Estimates, from a fitted model

Table. ML-estimated linear thermal expansion coefficient [10⁻⁶/K].
CuBSe2 is 9.0
Zn$_2$MoS$_5$ is 13.4
HfTiInN is 9.0
Sc0.87Yb0.13BO3 is 3.7
Tl$_2$CuO$_4$ is 10.3
Pd3Ge is 14.0
Fe1 O2 Tl1 is 11.5
Nb$_2$SeC is 8.8
Cs0.06K0.94Cl is 39.0
Cr$_2$N$_2$O$_3$ is 8.3
Hf$_5$SiB$_2$ is 7.7
La$_3$Si is 10.2
SiDy0.08Y0.92Te3 is 12.7
LaAg$_3$SnSeO$_7$ is 14.0
KSmW2O8 is 10.7
Be$_{0.16}$Zn$_{0.84}$O is 5.4
Ga$_4$SiC$_4$ is 8.3
AuH is 24.3
Pb0.92Zn0.08O is 17.6
IrV2O7 is 5.3
I$_2$O$_7$ is 28.8
PdBr is 25.9
La$_3$Ti$_6$N$_{11}$ is 9.9
FeRe$_3$HO$_8$ is 5.5